| formula | symmetry | system | theory | result |
|---|---|---|---|---|
| HfAgSn$_{2}$ | Pmma, #51 | - | ML-r2SCAN | formation energy from the elements -0.12 eV atom⁻¹ |
| Mg$_{7}$ZnTe$_{8}$ | F-43m, #216 | tellurium interstitial migration, path: the easiest | ML-r²SCAN+rVV10 on a learned potential's paths | diffusion energy barrier 0.31 eV |
| TaTiMnFeO$_{8}$ | Cmm2, #35 | - | ML-DD-r²SCANH with spin-orbit coupling | estimated E$_{gap}$ 2.55 eV |
| BiTaTc2 | Fm-3m | (100) surface | ML-RPBE | chlorine adsorption energy calculated with the RPBE functional -1.68 eV |